Estimates, from a fitted model

Each compound, then its ML-estimated hardness [GPa]
Cr0.22GeFeCo1.78: 6.0
ClSiZr: 5.0
Hg3O2F2: 1.55
NbSc2: 1.73
Pd0.3Cu0.7F2: 2.89
V0.92Nb0.08C: 32.0
Zr3Ti2(CdS3)5: 2.35
Ti1.89Ni2Sn1.11: 8.8